# Machine-learning estimates for possibly hypothetical materials (not first-principles results)

[ML-r²SCAN+rVV10] non-crystalline Ba₀.₁As₀.₅₆Te₀.₃₄ (remark: a learned potential made the glass): density = 5.23 g/cm³